Estimated by a model fitted to DFT

At the ML-predicted HSE06 level, the Ge_B–V_As complex in zinc-blende boron monoarsenide shows a binding energy (positive if they attract) (Ge_B(+1) + v_As(-1) + e⁻ → Ge_B–v_As(-1)) of 2.37 eV.
According to ML-estimated HSE06, the C_O–Se_O complex in rock-salt magnesium monoxide has a binding energy (positive if they attract) (Fermi level at mid-gap) of 0.99 eV.
According to estimated HSE06, the B_Si–Hf_Si complex in quartz (silicon(IV) oxide) (P3221, #154) has a binding energy (positive if they attract) (Fermi level at the conduction band's bottom) of 0.3 eV.
According to ML-estimated HSE06, the B_C–Ba_C complex in 4H-carborundum has a binding energy (positive if they attract) (B_C(-1) + Ba_C(+2) → B_C–Ba_C(+1)) of 1.5 eV.
According to surrogate HSE06, the Lu_Hf–Mg_Hf complex in m-hafnium dioxide has a binding energy (positive if they attract) (between neutral defects) of 0.86 eV.
According to estimated HSE06, the C_N–Sn_Al complex in wurtzite aluminium nitride (P63mc, #186) has a binding energy (positive if they attract) (C_N(-1) + Sn_Al(+1) → C_N–Sn_Al(0)) of 1.4 eV.
At the ML-HSE06 level, the K_La–Sr_La complex in hexagonal lanthanum(III) oxide (P-3m1, #164) shows a binding energy (positive if they attract) (Fermi level at the conduction band's bottom) of -0.17 eV.
At the surrogate HSE06 level, the La_In–Mn_In complex in zinc-blende indium monophosphide shows a binding energy (positive if they attract) (between neutral defects) of 0.19 eV.
According to estimated HSE06, the Sb_Cu–V_O complex in cuprite (dicopper oxide) has a binding energy (positive if they attract) (Sb_Cu(0) + v_O(0) → Sb_Cu–v_O(0)) of 0.75 eV.
At the ML-estimated HSE06 level, the V_In–Mn_i complex in bixbyite indium sesquioxide shows a binding energy (positive if they attract) (v_In(0) + Mn_i(+3) → v_In–Mn_i(+3)) of 2.97 eV.
According to surrogate HSE06, the La_Cd–Sn_Cd complex in cubic cadmium(II) telluride has a binding energy (positive if they attract) (between neutral defects) of 0.18 eV.
According to ML-HSE06, the Ag_Mo–Y_Mo complex in molybdenite (molybdenum(IV) sulfide) (P63/mmc, #194) has a binding energy (positive if they attract) (Ag_Mo(0) + Y_Mo(-1) → Ag_Mo–Y_Mo(-1)) of 0.63 eV.
At the ML-estimated HSE06 level, the Mo_Ga–V_O complex in monoclinic gallia shows a binding energy (positive if they attract) (Mo_Ga(+2) + v_O(+2) → Mo_Ga–v_O(+4)) of -1.22 eV.
According to surrogate HSE06, the Sr_Ca–V_Ca complex in fluorite calcium difluoride has a binding energy (positive if they attract) (Sr_Ca(0) + v_Ca(0) → Sr_Ca–v_Ca(0)) of 0.53 eV.
At the ML-predicted HSE06 level, the Ag_Ge–C_Ge complex in diamond-cubic germanium (Fd-3m, #227) shows a binding energy (positive if they attract) (Fermi level at the conduction band's bottom) of 0.63 eV.
At the ML-predicted HSE06 level, the N_O–Co_i complex in fluorite cerium(IV) oxide shows a binding energy (positive if they attract) (N_O(-1) + Co_i(+1) → N_O–Co_i(0)) of 0.68 eV.